Machine-learning estimates, not calculations

| compound | functional | remark | result |
|---|---|---|---|
| P6_322 Ni3N(11-21) on I-42m Cu2ZnGeS4(103) | estimated r2SCAN+rVV10 | this method failed a lab check: work of separation | work of interfacial separation 1.72 J/m² |
| Im-3m Nb(100) on Fm-3m Co2MnSi(111) | estimated r2SCAN+rVV10 | - | work of interfacial separation 4.94 J/m² |
| Cmcm InVO4(010) on Fd-3m C(111) | estimated r2SCAN+rVV10 | - | work of interfacial separation 2.65 J/m² |
| Fdd2 Y3Ge5(011) on Pm-3m NbRh3(100) | estimated r2SCAN+rVV10 | - | work of interfacial separation 4.19 J/m² |
| Pnma SrHfO3(001) on R-3 CaSnO3(10-14) | estimated r2SCAN+rVV10 | - | work of interfacial separation 2.11 J/m² |
| La(111) on a ScPO4(100) substrate | estimated r2SCAN+rVV10 | this method failed a lab check: a work of adhesion's change between two substrates | work of separation (WoS) 1.19 J/m² |
| P4_2/mnm MoO2(001) on P6/mmm YCo5(10-10) | estimated r2SCAN+rVV10 | - | work of interfacial separation 2.72 J/m² |
| P4_2/nmc HfO2(001) on Immm K2PtS2(001) | estimated r2SCAN+rVV10 | - | work of interfacial separation 0.45 J/m² |
| Pd(111) on MoB2(01−12) (rhombohedral MoB2 structure) | estimated r2SCAN+rVV10 | this method has passed no lab check, and failed one on pairs that react | work of separation (WoS) 3.95 J/m² |
| Pm-3m RuAl(111) on P-6m2 MoC(11-20) | estimated r2SCAN+rVV10 | - | work of interfacial separation 4.59 J/m² |
| Pnma HfSi(110) on P6_3/mmc Tm(0001) | estimated r2SCAN+rVV10 | - | work of interfacial separation 2.88 J/m² |
| Pm-3m TbHg(110) on Pm-3m LuPd(111) | estimated r2SCAN+rVV10 | - | work of interfacial separation 2.31 J/m² |
| Pm-3m PdCu3(100) on P4/mbm YB4(001) | estimated r2SCAN+rVV10 | - | work of interfacial separation 3.15 J/m² |
| I4/mcm Hf2Si(211) on Pm-3m MgAu(111) | estimated r2SCAN+rVV10 | - | work of interfacial separation 2.64 J/m² |
| Fm-3m Pd(110) on Fd-3m HfMo2(110) | estimated r2SCAN+rVV10 | - | work of interfacial separation 5.57 J/m² |
| I-4 Ni3P(100) on P4/nmm Bi2OS2(001) | estimated r2SCAN+rVV10 | this method failed a lab check: work of separation | work of interfacial separation 1.41 J/m² |
| P6_3/mmc Tb(0001) on R-3m Sr3V2O8(0001) | estimated r2SCAN+rVV10 | this method failed a lab check: work of separation | work of interfacial separation 1.2 J/m² |
| Fm-3m AcH2(110) on Fm-3m PbF2(110) | estimated r2SCAN+rVV10 | this method failed a lab check: work of separation | work of interfacial separation 1.54 J/m² |
| Fd-3m MgSc2S4(100) on C222_1 Y3TaO7(010) | estimated r2SCAN+rVV10 | - | work of interfacial separation 1.93 J/m² |
| Fd-3m MgAl2O4(100) on P-4m2 AlGaAs2(001) [zincblende (100)] | estimated r2SCAN+rVV10 | - | work of interfacial separation 1.43 J/m² |
| P63/mmc BN(0001) on C2/c ZnSiO3(100) | estimated r2SCAN+rVV10 | - | work of interfacial separation 0.57 J/m² |
| Pt(111) on a BaO-ended BaSnO3(001) substrate | estimated r2SCAN+rVV10 | this method failed a lab check: a work of adhesion's change between two substrates | work of separation (WoS) 0.9 J/m² |
| P6/mmm AlB2(10-11) on Fd-3m TiW(100) [bcc (100)] | estimated r2SCAN+rVV10 | - | work of interfacial separation 3.92 J/m² |
| P6_3/mmc PtSn(10-10) on I4/mmm In(110) | estimated r2SCAN+rVV10 | - | work of interfacial separation 1.6 J/m² |